Compound, Symmetry, Functional, Average energy of the polar longitudinal-optic modes [meV]
CrAsSe, No. 52, ML-r2SCAN+rVV10 and r2SCAN, 28.5
BaInAlSe4, P4/nbm, ML-r2SCAN+rVV10 and r2SCAN, 23.2
Rb2CdSiS4, No. 121, ML-r2SCAN, 27.1
Sc3BO6, No. 36, ML-r2SCAN, 83.4